Output of a DFT surrogate for real and hypothetical materials

With ML-r2SCAN, we obtain for Ga2MgO4 (space group Fd-3m, #227) an optical dielectric constant of 3.4.

Calculations on SbO(PO4) (space group C2/c) with ML-HSE06 yield an optical dielectric constant of 2.9.

With ML-HSE06, we obtain for Ti5VP6O24 (space group P1, #1) an optical dielectric constant of 3.6.

With ML-r2SCAN, we obtain for Cu2S2O7 (space group C2/c, #15) an ε_elec from r2SCAN of 3.2.

With ML-r2SCAN, we obtain for BeMgO2 (space group P4/mmm, #123) an ε_elec from r2SCAN of 3.1.

With ML-HSE06, we obtain for CrMoF7 (space group C2/c) an optical dielectric constant of 2.6.

Calculations on In2CaAs2O7 (space group P2_1/c, #14) with ML-r2SCAN yield an optical dielectric constant of 3.7.

With ML-r2SCAN+rVV10 and HSE06, we obtain for MnLi2S2 (space group Ibam, #72) an optical dielectric constant of 4.3.

Calculations on NiGa2Cs2S4O18 (space group P-62m, #189) with ML-HSE06 yield an optical dielectric constant of 2.8.

With ML-HSE06, on the structure from r2SCAN, we obtain for Hf2Ca6LiN7 (space group P2_1/m, #11) a high-frequency dielectric constant (HSE06) of 5.0.

With ML-r2SCAN, we obtain for Si5Ni12Sn18O40 (space group P6_3mc, #186) an ε_elec from r2SCAN of 5.5.

Calculations on CuZrHfNaF11 (space group P-1, #2) with ML-HSE06 yield an optical dielectric constant of 2.1.

With ML-r2SCAN+rVV10 and HSE06, we obtain for C8H10Br2MnP4O2 (space group C2/c, #15) an optical dielectric constant of 3.2.

Calculations on Na3LiNb4O12 (space group R-3) with ML-PBEsol+U yield an optical dielectric constant of 4.2.

Calculations on Cu4SnP10 (space group R3m) with ML-r2SCAN yield an optical dielectric constant of 14.

With ML-r2SCAN, we obtain for Mg2PN3 (space group Ccc2) an ε_elec from r2SCAN of 4.1.

With ML-HSE06, we obtain for TlNa2Cl5 (space group P3, #143) an optical dielectric constant of 3.0.

Calculations on BiTa7O19 (space group P6322) with ML-r2SCAN yield an ε_elec from r2SCAN of 5.4.

With ML-PBEsol+U, on the structure from r2SCAN+U, we obtain for NiTi3MgO8 (space group R-3m, #166) an optical dielectric constant of 5.3.

With ML-r2SCAN, we obtain for MnMgI3 (space group P6, #168) an ε_elec from r2SCAN of 4.4.

With ML-HSE06, we obtain for Na2ZrTeO6 (space group P21/c) an optical dielectric constant of 3.6.

With ML-PBE0, we obtain for ZrHfO4 (space group I4_1/a, #88) an optical dielectric constant of 4.5.

With ML-r2SCAN, we obtain for CdLi4O3 (space group I4_1/a, #88) an ε_elec from r2SCAN of 3.4.

Calculations on CaH2At2 (space group C2/m) with ML-HSE06, on the structure from r2SCAN+rVV10 yield a high-frequency dielectric constant (HSE06) of 3.6.